Estimates for ideal, clean interfaces

SiTe2(0001) on Nb2Se(100) / ML-r2SCAN+rVV10 / work of separation (WoS): 1.4 J/m²
Ta2B(001) on ScAs(100) / ML-r2SCAN+rVV10 / work of separation (WoS): 2.5 J/m²
TaO2(100) on PrOI(001) / ML-r2SCAN+rVV10 (remark: this method failed a lab check: work of separation) / work of separation (WoS): 0.2 J/m²
Ru(10-10) on Y3Ge5(001) / ML-r2SCAN+rVV10 / work of separation (WoS): 4 J/m²
AuZn(111) on LuS(100) / ML-r2SCAN+rVV10 / work of separation (WoS): 1.8 J/m²
Pd(110) on TiSb2(112) / ML-r2SCAN+rVV10 / work of separation (WoS): 3.4 J/m²
LiGa(111) on Ti5Si3(0001) / ML-r2SCAN+rVV10 / work of separation (WoS): 2.6 J/m²
Pm-3m ZrRu(100) on Fm-3m Pd(111) / ML-r2SCAN+rVV10 / work of separation (WoS): 5.1 J/m²